These calculated values have been blurred a little, so none is exact.

If you need the charge-state transition level (0/−1) referenced to the VBM for N on O's site in θ-Al2O3 (C2/m), approximate DFT-HSE06 gives about 3.12 eV.
In approximate PBE0, the charge-state transition level (+3/+2) referenced to the VBM associated with substitutional Cl on the O site complexed with an Al vacancy in corundum (alumina) (remark: Cl_O–v_Al(+3) can rearrange into a lower defect; Cl_O–v_Al(+2) can rearrange into a lower defect; Cl_O–v_Al can rearrange into a lower defect) is 1.36 eV.
The approximate DFT-r2SCAN prediction for the charge-state transition level (+1/0) referenced to the VBM of Bi on Si's site next to a vacancy of Si in diamond cubic Si (Fd-3m) is about 0.23 eV.
In approximate DFT-r2SCAN, the charge-state transition level (+1/0) referenced to the VBM associated with substitutional Sn on the In site complexed with a Zn-on-Ga antisite defect in monoclinic IGZO (P2/m, no. 10, an ordered alloy) is 0.27 eV.
Note that the approximate DFT-HSE06 charge-state transition level (+1/0) referenced to the VBM for substitutional Fe on the Ga site complexed with substitutional In on the Ga site in wurtzite gallium nitride is about 0.2 eV.
For substitutional F on the O site complexed with substitutional Ge on the Y site in bixbyite yttrium oxide, we find the approximate DFT-HSE06 charge-state transition level (0/−1) referenced to the VBM to be about 4.61 eV.
